Surrogate-model predictions for known or invented materials:

| crystal | space group | functional | remark | result |
|---|---|---|---|---|
| amorphous Si86Mg14 oxynitride with 24% N | - | ML-r2SCAN meta-GGA | a learned potential made the glass | predicted electronic band gap taking tail states into account 3.74 eV |
| La7AlSi2Pd4Rh9 | C2 | ML-r2SCAN meta-GGA | - | enthalpy of formation -0.90 eV/atom |